In0.875Ga0.125P0.6875Sb0.3125/Al0.8125Ga0.1875Sb on GaSb(001) by ML-HSE06+SOC (remark: this method failed a lab check) => band offset VBM(first layer) − VBM(second layer) -0.12 eV
cubic ZnS (100)/LaOCl (001) heterointerface by ML-r²SCAN+rVV10 with HSE06 band edges => band offset VBM(film) − VBM(substrate) 1.84 eV
LiH2PO2 (001) in C2/m by ML-DFT (r2SCAN) => surface energy γ 0.07 J/m2
Mg2WHfN4 in P-6m2, temperature: 300 by ML-DFT (r2SCAN) => lattice contribution to the thermal conductivity at 300 K (directional average, single isotope per element, r2SCAN + BTE) 33 W/(m·K)
InP/In0.5Al0.5As0.25P0.3125Sb0.4375 interface on In0.125Al0.875Sb(001) by ML-HSE06+SOC (remark: this method failed a lab check) => band offset VBM(first layer) − VBM(second layer) -0.28 eV
SrCuGa2O6F in I-4m2 by ML-DFT (r2SCAN) => elastic shear modulus 40.2 GPa
amorphous Si81La10Al9 oxide by ML-DFT (r2SCAN) (remark: a learned potential made the glass) => form. energy -3.02 eV atom⁻¹
PdS (201) in P42/mmc by ML-DFT (r2SCAN) => vacuum work function 5.48 eV
GdAu3O6 in P63/mmc by ML-DFT (r2SCAN) => predicted Eg 1.58 eV
In6C2Bi in C2/c by ML-DFT (r2SCAN) => plasma frequency 3.82 eV
Rh2Ge3Se3 in R-3, As substitutional on Se (As_Se) by ML-r²SCAN with HSE06 band edges (remark: further charges may be stable) => acceptor level (-/0) above Ev 0.00 eV
Zr-terminated SrZrO3 (010)–Cu3Au (111) interface by ML-r²SCAN+rVV10 with HSE06 band edges => φBn 2.17 eV
GaN covered by Ta0.8Nd0.2S2.3 by ML-r²SCAN with hybrid band edges (remark: a learned potential made the glass; this method failed a lab check; 4f levels left out) => electron barrier height 0.86 eV
Y3SbO6 in Cmc21 by ML-DFT (r2SCAN) => mh 2.45 mₑ
a-GeAsSbSe (atomic ratio Ge:As:Sb:Se = 9:27:16:48) by ML-r²SCAN with HSE06's shift (remark: a learned potential made the glass; this method failed a lab check) => predicted optical band gap Eg from the Tauc plot 1.28 eV
osmium in tantalum at 850 K by ML-DFT (r2SCAN) => Gibbs free energy of grain boundary segregation -0.36 eV
MgS0.625Se0.375/InP on InAs(110) by ML-HSE06+SOC (remark: this method failed a lab check) => band offset VBM(first layer) − VBM(second layer) -1.43 eV
BiCoC3O3 in I41/amd, N on O's site by an ML model of the study of a defect (r²SCAN+rVV10, against HSE06's band edges) (remark: further charges may be stable) => E_f(defect) at EF = (EV + EC)/2 for the most favorable chemical potentials 1.71 eV
TiPt5Hg2 in I4/mmm by ML-DFT (r2SCAN) => electrical resistivity at 300 K 25.2 μΩ·cm
Sc5Sb4As in I4/mmm by ML-hybrid DFT (HSE06) => predicted Eg 0.00 eV
Li5SnGe in R3m by ML-DFT (r2SCAN) => plasma frequency 4.32 eV
a-Hf20.7Mg6.3Zr6Nb2.1O64.9 by ML-r²SCAN+rVV10 (remark: a learned potential made the glass) => elastic modulus 141 GPa
ScNbCo2As2 in Pmn21 by ML-DFT (r2SCAN) => mh 1.42 mₑ
Au, dilute-limit Cu incorporation by ML-DFT (r2SCAN) => solution enthalpy referenced to the pure solute element 0.02 eV